bilayer SnAsHO3
functional: ML-r²SCAN+rVV10
remark: this method failed a lab check
work of separation: 0.33 J/m²

bilayer WAg2S4
functional: ML-r²SCAN+rVV10
remark: this method failed a lab check
work of separation: 0.24 J/m²